crystal & space group & case & functional & remark & result \\
\hline
Zr$_{3}$BiO & Cmcm, #63 & - & ML-r2SCAN & - & formation energy -1.31 eV/atom \\
Li3Ag3P2S8 & P1 & (11-2) surface, from the bulk band edges & ML-HSE06 & - & ionization energy 6.39 eV \\
Ti$_{2}$MoN$_{4}$ & Pnma, #62 & - & ML-r2SCAN & - & formation energy -1.24 eV/atom \\
Ba(110) bonded to rutile-type OsO$_{2}$(110) & - & - & ML-r2SCAN+rVV10 & this method failed a lab check & work of separation 3.23 J/m² \\
glassy Ta$_{74}$Zr$_{7}$B$_{19}$ & - & - & ML-r2SCAN & a learned potential made the glass & density 14.47 g/cm³ \\
tricalcium tungstate & R$\bar{3}$, #148 & $\mathrm{F_{O}}$ center & ML-HSE06 & further charges may be stable & transition level above valence band (+1/0) 3.88 eV \\
Au(001) bonded to cubic perovskite-type KMgF$_{3}$(110) & - & - & ML-r2SCAN+rVV10 with HSE06 band edges & - & electron barrier 4.15 eV \\
ordered MgSe$_{0.5}$S$_{0.5}$ & P3m1, #156 & - & ML-r2SCAN & - & hole mass 1.62 m_e \\
stack with a mixed oxide of carbon (75%) and europium (25%) between amorphous SiO$_{2}$ and amorphous HfO$_{2}$ & - & - & ML-r2SCAN & a learned potential made the glass; this method failed a lab check; the HfO2 is largely crystalline & threshold shift -0.544 V \\
LiTiVSe$_{4}$ & Cm, #8 & (010) surface plane & ML-r2SCAN & - & work function 5.29 eV \\
amorphous Mg46Si45B9 oxynitride with 24% N & - & - & ML-r2SCAN+rVV10 & a learned potential made the glass & Young's modulus 117 GPa \\
Li6Se3Ge & Pbcm & - & ML-r2SCAN & - & formation energy -1.12 eV/atom \\
P & Cmce & dilute Ni solute & ML-r2SCAN+rVV10 & - & heat of solution from its element 0.77 eV \\
Mg2BaSi2N2 & P21/m & (31-1) surface & ML-r2SCAN & - & surface energy 0.74 J/m2 \\
B$_{18}$H$_{14}$ClN$_{3}$O$_{3}$ & P$\bar{1}$, #2 & - & ML-r2SCAN+rVV10 & - & formation energy -0.43 eV/atom \\
92.3Al$_{2}$O$_{3}$·7.7SiO$_{2}$ glass & - & - & ML-r2SCAN+rVV10 & a learned potential made the glass & formation energy -3.21 eV/atom \\
MoSe2 & P63/mmc & N on Se's site & ML-r2SCAN+rVV10 with HSE06 band edges & further charges may be stable & transition level above valence band (0/-1) 0.28 eV \\
Sc5Ni6Sb9Se6 & Pm & - & ML-r2SCAN & - & predicted band gap 0.00 eV \\
I41/amd SrCu2O2(100) on P31c Ge3N4(10-10) & - & - & ML-r2SCAN+rVV10 & this method failed a lab check & work of separation 1.99 J/m² \\
C2S3 & Pnma & (610) surface & ML-r2SCAN+rVV10 & - & surface energy 0.17 J/m2 \\
film of zircon-type HfSiO$_{4}$(100) on orthorhombic Rh$_{2}$S$_{3}$(100) & - & - & ML-r2SCAN+rVV10 with HSE06 band edges & - & valence offset (film less substrate) -3.55 eV \\
monolayer MoTe2 on NiSi2(110) & - & - & ML-r2SCAN+rVV10 with HSE06 band edges & this method failed a lab check & electron barrier 0.81 eV \\
orthorhombic YAlO$_{3}$(001) on top of orthorhombic AlGaN$_{2}$(100) [wurtzite (11-20)] & - & - & ML-r2SCAN+rVV10 & this method failed a lab check & work of separation 2.91 J/m² \\
ordered Ca$_{0.8}$Sr$_{0.2}$SnO$_{3}$ & P4/mmm, #123 & - & ML-r2SCAN & - & static dielectric constant 22.6 \\
Nd$_{2}$Nb$_{2}$O$_{7}$Br$_{2}$ & C2/m, #12 & (30$\bar{1}$) surface plane & ML-r2SCAN & - & surface energy 0.59 J/m2 \\
Re3B on CdZnTe2(001) & - & - & ML-r2SCAN & - & interface energy 1.95 J/m² \\
Cu$_{3}$Au(111)/monolayer SnSe contact & - & - & ML-r2SCAN+rVV10 with HSE06 band edges & this method failed a lab check & electron barrier 0.81 eV \\
BaSr$_{8}$GdCdIn$_{4}$ & R$\bar{3}$m, #166 & - & ML-r2SCAN & - & bulk modulus 23.2 GPa \\
AlGaAs$_{2}$(001) contacted by Pd$_{5}$B$_{2}$ & - & - & ML-r2SCAN & - & interface energy 0.58 J/m² \\
fcc Pd(110) on top of cubic SrS(100) & - & - & ML-r2SCAN+rVV10 with HSE06 band edges & this method failed a lab check & electron barrier 1.35 eV \\
O-terminated diamond(001) contacted by V$_{3}$Sn & - & - & ML-r2SCAN with HSE06 band edges & this method failed a lab check & electron barrier 2.94 eV \\
aluminium & P6$_{3}$/mmc, #194 & dilute limit of Sc doping & ML-r2SCAN & - & heat of solution from its element -1.16 eV \\